Estimates from a network trained on simulations for possibly hypothetical materials (not calculations):

glassy SiO2-B2O3-P2O5 (molar ratio 80.2:15:4.8)
functional: ML-r2SCAN with HSE06's shift
remark: a learned potential made the glass; this method failed a lab check
estimated Tauc gap: 8.1 eV

glassy B0.53Si0.25Ba0.22O0.22N0.87
functional: ML-r2SCAN with HSE06's shift
remark: a learned potential made the glass; this method failed a lab check
estimated Tauc gap: 3.9 eV